Estimates, from a fitted model

For each compound: ML-estimated forbidden gap [eV]; ML-estimated bulk modulus [gigapascals]; ML-estimated atomic volume [Å^3]
In2BeCs8Sb2Cl26: 3.46 11 31
potassium europium manganese sulfide (K3Eu3Mn2S10): 1.18 34 25
HgNaSBr: 2.79 21 27
Ba6Pr2Ti4O17: 3.79 100 15.6
In3AuO6: 2.34 170 12.7
Ag3Cs4Sb9O17: 2.79 26 20
aluminum sulfide (Al6S7): 2.45 60 18.6
Zn0.59Mg0.41Ga2O4: 4.68 190 10.4
K2DyTe4Ag3: 1.34 30 30
Cs1.6Rb0.4MgGe3S8: 3.17 21 27
Li2Cd(SnS3)2: 2.69 35 23
Rb2CuI0.5Cl1.5Br2: 1.63 17 32
IrK7NO8: 1.30 34 18.0
NdSi3N5: 4.24 170 11.7
SrPbCsO3F: 2.49 60 18.8
rubidium gold iodide (RbAuI4): 1.29 12 41
cadmium indium sulfide (Cd0.94In0.06S): 2.46 59 25
Sr3Ga2S12H12 (Ia-3d, #230): 3.60 26 17.3
ZnK2Ge2O6: 4.65 54 15.2
calcium copper oxide (CaCu2O2): 3.31 90 13.4
calcium lanthanum tin oxide (CaLa4Sn4O15): 4.57 180 13.6
Cu2ZnSn0.25Ge0.75S4: 1.95 80 19.1
In2PAgTe2: 0.91 45 30
RbTbO2: 5.03 90 17.3